Machine-learning estimates, not calculations

According to ML-estimated HSE06, the (Sn_Al–Ta_Al) defect complex in theta-aluminium oxide (remark: shallow levels aren't counted) has a transition level above valence band (-1/-2) of 6.55 eV.

According to ML-predicted HSE06, F on Te's site next to Hf on Cd's site in zinc-blende CdTe in F-43m has a binding energy (positive if they attract) (Fermi level at mid-gap) of -0.3 eV.

At the estimated HSE06 level, the (Be_Zr–N_O) defect complex in zircon-type ZrSiO4 shows a binding energy (positive if they attract) (Be_Zr(-1) + N_O(+2) → Be_Zr–N_O(+1)) of 3.98 eV.

According to ML-estimated HSE06, the (P_Ga–Ga_i) defect complex in gallium mononitride (GaN) (remark: shallow levels aren't counted) has a transition level above valence band (0/-1) of 3.16 eV.

At the estimated HSE06 level, the (V_Sc–Be_i) defect complex in bixbyite scandium(III) oxide (remark: shallow levels aren't counted) shows a transition level above valence band (+1/-1) of 1.13 eV.

At the estimated r2SCAN level, the Nb–vacancy pair moving on the C sublattice in carbon (C) in Fd-3m (diamond-cubic, 2- charge state) shows a migration barrier of 8.2 eV.

At the estimated HSE06 level, the (Br_O–V_O) defect complex in alpha-quartz silicon(IV) oxide in P3_221 (remark: shallow levels aren't counted) shows a transition level below conduction band (+1/0) of 2.34 eV.

At the ML-predicted HSE06 level, Si on In's site next to Sr on In's site in bixbyite In2O3 in Ia-3 shows a binding energy (positive if they attract) (Si_In(+1) + Sr_In(-1) → Si_In–Sr_In(0)) of 0.79 eV.

According to ML-predicted HSE06, a defect pair of substitutional vanadium and the vacancy in germanium (Ge) has a binding energy (positive if they attract) (vanadium_Ge(+1) + v_Ge(-2) → vanadium_Ge–v_Ge(-1)) of 1.54 eV.

At the estimated HSE06 level, the (Al_Hf–N_i) defect complex in baddeleyite-type hafnium dioxide (remark: shallow levels aren't counted) shows a transition level above valence band (+2/+1) of 1.72 eV.

At the ML-predicted HSE06 level, Zn hopping between interstitial positions in trisilicon tetranitride (Si3N4) in P6_3/m (β-phase, neutral charge state) shows a migration barrier of 0.13 eV.

According to ML-HSE06, the (Al_Ga–Ge_In) defect complex in indium gallium zinc oxide (InGaZnO4) in P2/m (alloy with ordered site occupancy) has a binding energy (positive if they attract) (Fermi level at the conduction band's bottom) of -0.02 eV.